Ga11Sb16Te64S9 glass / ML-r²SCAN+rVV10 (remark: a learned potential made the glass) / formation energy -0.09 eV/atom